Calculated results with some random noise added

{"formula": "4H-SiC", "case": "substitutional B on the C sublattice paired with P on the C site", "xc": "approximate HSE06", "E_B (neutral) [eV]": 3.06}